Properties predicted by machine learning for possibly hypothetical materials (not calculations).

Hf6PtGe2 (P-62m)
functional: ML-DFT-r2SCAN
−ε<sub>1</sub>/ε<sub>2</sub> at 633 nm: 0.02

NbSc<sub>5</sub>Se<sub>4</sub> (P1, no. 1)
functional: ML-DFT-r2SCAN
−ε<sub>1</sub>/ε<sub>2</sub> at 633 nm: 0.02

Pd<sub>7</sub>Sr (Fm-3m, no. 225)
functional: ML-DFT-r2SCAN
−ε<sub>1</sub>/ε<sub>2</sub> at 633 nm: 0.58

AgBa<sub>2</sub>Ga<sub>3</sub>Pd<sub>4</sub> (P-4m2, no. 115)
functional: ML-DFT-r2SCAN
−ε<sub>1</sub>/ε<sub>2</sub> at 633 nm: 0.64

Ca<sub>2</sub>MgPt<sub>3</sub> (P4/mmm, no. 123)
functional: ML-DFT-r2SCAN
−ε<sub>1</sub>/ε<sub>2</sub> at 633 nm: 0.98

Cr<sub>4</sub>Cu<sub>7</sub>Ge<sub>2</sub>Y<sub>2</sub> (Cmmm, no. 65)
functional: ML-DFT-r2SCAN
−ε<sub>1</sub>/ε<sub>2</sub> at 633 nm: 0.15

IrNb<sub>2</sub>Zn (P4/mmm, no. 123)
functional: ML-DFT-r2SCAN
−ε<sub>1</sub>/ε<sub>2</sub> at 633 nm: 0.14

Au<sub>2</sub>Cu<sub>2</sub>In (Immm, no. 71)
functional: ML-DFT-r2SCAN
−ε<sub>1</sub>/ε<sub>2</sub> at 633 nm: 1.27

Al<sub>2</sub>Cu<sub>4</sub>Nb (I4/mmm, no. 139)
functional: ML-DFT-r2SCAN
−ε<sub>1</sub>/ε<sub>2</sub> at 633 nm: 0.05

Mg6In5Sn (I4/mmm)
functional: ML-DFT-r2SCAN
−ε<sub>1</sub>/ε<sub>2</sub> at 633 nm: 0.88

Mn<sub>3</sub>Sc<sub>2</sub>Ta (Cmmm, no. 65)
functional: ML-DFT-r2SCAN
−ε<sub>1</sub>/ε<sub>2</sub> at 633 nm: 0.09

Cr<sub>2</sub>MoNS (P4/mmm, no. 123)
functional: ML-DFT-r2SCAN
−ε<sub>1</sub>/ε<sub>2</sub> at 633 nm: 0.21